Surrogate-model predictions

## bcc K(110)/CsCl-type TmTl(100)
ML-r2SCAN+rVV10 results
work of separation: 1 J/m²

## trigonal Ta<sub>2</sub>C(0001)/fcc Rh(111)
ML-r2SCAN+rVV10 results
work of separation: 6.3 J/m²

## A15 Nb<sub>3</sub>Te(111)/monoclinic TaTe<sub>2</sub>(20-1)
ML-r2SCAN+rVV10 results
work of separation: 2 J/m²

## tetragonal V<sub>8</sub>N(100)/cubic ZnGa<sub>2</sub>O<sub>4</sub>(110)
ML-r2SCAN+rVV10 results
remark: this method failed a lab check: work of separation
work of separation: 3.4 J/m²

## orthorhombic Cu<sub>2</sub>GeTe<sub>3</sub>(101)/D03 LaMg<sub>3</sub>(100)
ML-r2SCAN+rVV10 results
work of separation: 2.1 J/m²

## hexagonal Cd(0001)/hexagonal NiSb(10-10)
ML-r2SCAN+rVV10 results
work of separation: 1.1 J/m²

## cubic TaIr<sub>3</sub>(100)/tetragonal TiAl(110)
ML-r2SCAN+rVV10 results
work of separation: 6.5 J/m²

## fcc Rh(110)/rock-salt ThP(100)
ML-r2SCAN+rVV10 results
work of separation: 3.6 J/m²